The ML-estimated lattice contribution to the thermal conductivity of Sb$_2$SiZn takes the value 12.7 W m⁻¹ K⁻¹.
Al$_2$Au$_6$Eu$_5$; ML-estimated phonon thermal conductivity; 1.48 W m⁻¹ K⁻¹